These calculated values have been blurred a little, so none is exact.

With approximate DFT (r2SCAN), the lowest energy found relative to the nearest pair (charge +3, 4.08 Å apart) for the V_{O}-Nb_{Ti} complex in rutile TiO₂ (remark: sensitive to the host's soft mode; Nb_Ti–v_O(+3) may not be converged) is about -0.39 eV.
As for interstitial Sb (Sbᵢ) diffusion in HfSiO₄ (I4₁/amd, zircon-type, triply positive), the migration barrier (along [0 0 1]) with approximate hybrid DFT (HSE06) comes out at about 2.0 eV.
System: MoO3 on MgAl2S4 (remark: unreliable, as it has next to no gap); functional: approximate r2SCAN+rVV10 with HSE06 band edges; electron barrier from the lower sheet into the upper: -2.46 eV.
The predicted shift of the electron barrier for Al for Si in the film (site 7, with 7 Ti and 3 Si as neighbours) at a contact of amorphous Ti0.50Si0.50 on Si, sample 6, using approximate HSE06 with spin–orbit coupling, is 0.02 eV.
Using approximate DFT (r2SCAN), we find that the metastable transition level above valence band (0/-1) for F_{O} in corundum (Al₂O₃) is 6.41 eV.
For reference, the approximate r2SCAN+rVV10 with HSE06 band edges hole barrier from the lower sheet into the upper for an AlOCl/PdS₂ heterobilayer (remark: this method failed a lab check: barrier for holes) is 2.55 eV.
